A fitted model's guesses for possibly hypothetical materials.

- orthorhombic TlY6S4 (Cmcm, #63): ML-r2SCAN+rVV10 G 43.6 GPa
- tetragonal BeSn2F6 (P42/mnm, #136): ML-r2SCAN G 10.4 GPa
- orthorhombic Y3MgC3 (Pmma, #51): ML-r2SCAN+rVV10 G 46.6 GPa
- YPtS2 (R-3m): ML-r2SCAN G 16.5 GPa
- W2Mn5SiB2 (P4/mbm): ML-r2SCAN G 151 GPa
- monoclinic BaLa5Te6 (C2/m, #12): ML-r2SCAN+rVV10 G 24.7 GPa
- triclinic YV5O12 (P1, #1): ML-r2SCAN G 48.8 GPa
- orthorhombic La31SnO32Se8S16 (Pmm2, #25): ML-r2SCAN G 33.1 GPa
- orthorhombic Ba3CdSn4Br18F4 (Cmc21, #36): ML-r2SCAN G 5.8 GPa
- tetragonal Sc2CrPd9 (P4/mmm, #123): ML-r2SCAN G 60 GPa
- LaTh2CuAs4 (I-42d): ML-r2SCAN G 46.4 GPa
- orthorhombic Li2CuVO4 (Pmn21, #31): ML-r2SCAN+U G 32.6 GPa
- orthorhombic AlZnInAg18 (Amm2, #38): ML-r2SCAN G 27.1 GPa
- tetragonal NaYTiO4 (P4/nmm, #129): ML-r2SCAN G 57 GPa
- triclinic EuH21C13N13ClO10 (P-1, #2): ML-r2SCAN+rVV10 G 8.5 GPa
- orthorhombic YZn9Si2AgPd (Pmmm, #47): ML-r2SCAN G 46.6 GPa
- triclinic C18H24Rb2O8Se2 (P-1, #2): ML-r2SCAN+rVV10 G 6.6 GPa
- monoclinic NiAsSe3 (C2/m, #12): ML-r2SCAN+rVV10 G 21.4 GPa
- NaV2GeO2 (P63/mmc): ML-r2SCAN G 64 GPa
- Ti2FeNiPbSb (R3m): ML-PBEsol G 59 GPa
- trigonal Zr3CN2 (P-3m1, #164): ML-r2SCAN G 172 GPa
- trigonal MgTiFeNi2Rh3Te2 (P-3m1, #164): ML-r2SCAN G 36.5 GPa
- orthorhombic CrHgCd (Pmmm, #47): ML-r2SCAN+rVV10 G 26.8 GPa
- monoclinic CsAlCu2Pd5S3 (P21/m, #11): ML-r2SCAN G 18.3 GPa